* Tl3CuSi2Te6 (space group P-1), (100) surface: ML-r2SCAN+rVV10 ionization potential 4.7 eV
* CaVO₃ (space group #15), (1 1 0) slab: ML-r2SCAN+U ionization potential 4.1 eV
* C₁₂H₂₄INaO₆ (space group #148), (011̄2) slab: ML-r2SCAN+rVV10 ionization potential 5.3 eV
* CaMoTeO₆ (space group #18), (0 0 1) slab: ML-r2SCAN+U+rVV10 ionization potential 8.0 eV
* YAlSb₂ (space group #115), (1 1 2) slab: ML-DFT-r2SCAN ionization potential 4.5 eV
* MgCdSnO₄ (space group #95), (0 0 1) slab: ML-DFT-r2SCAN ionization potential 6.0 eV
* KSbF₆ (space group #225), (3 3 1) slab: ML-DFT-r2SCAN ionization potential 9.8 eV
* BaSr₂MnSe₄ (space group #63), (0 1 0) slab: ML-r2SCAN+rVV10 ionization potential 4.4 eV
* Ca2FeWO6 (space group P-1), (110) surface: ML-r2SCAN+U ionization potential 3.9 eV
* Ba₃Be₆Se₄S₈ (space group #1), (0 1 1) slab: ML-r2SCAN+rVV10 ionization potential 5.0 eV
* Sr₂Hf₇O₁₆ (space group #148), (213̄1) slab: ML-DFT-r2SCAN ionization potential 6.5 eV
* MgFe₂O₄ (space group #166), (011̄5) slab: ML-r2SCAN+U+rVV10 ionization potential 5.7 eV
* Ba₂MgNb₂SnN₆ (space group #4), (1 0 1̄) slab: ML-DFT-r2SCAN ionization potential 3.0 eV
* CoGaSi₂Te₄ (space group #121), (1 0 2) slab: ML-DFT-r2SCAN ionization potential 4.9 eV
* ordered Hg₀.₅Cd₀.₅S (space group #122), (1 0 3) slab: ML-r2SCAN+rVV10 ionization potential 6.0 eV
* Dy₃PS₃ (space group #62), (0 0 1) slab: ML-r2SCAN+D4 (remark: 4f levels left out) ionization potential 5.6 eV
* ordered InSe₀.₅S₀.₅ (space group #156), (011̄2) slab: ML-DFT-r2SCAN ionization potential 5.6 eV
* I₂MgZn₂Si₂H₁₀ (space group #15), (1 1 1) slab: ML-DFT-r2SCAN ionization potential 6.2 eV
* KYZnTe₃ (space group #63), (0 1 0) slab: ML-DFT-r2SCAN ionization potential 3.4 eV
* PdTiO₄ (space group #31), (2 1 0) slab: ML-DFT-r2SCAN ionization potential 7.2 eV
* NaSrOF (space group Pnma), (101) surface: ML-DFT-r2SCAN ionization potential 3.5 eV
* TiAs2S5 (space group P21), (100) surface: ML-DFT-r2SCAN ionization potential 5.9 eV
* Y₂O₃ (space group #15), (0 0 1) slab: ML-r2SCAN+rVV10 ionization potential 6.0 eV
* CaYAgTe₃ (space group #62), (0 0 1) slab: ML-r2SCAN+rVV10 ionization potential 4.6 eV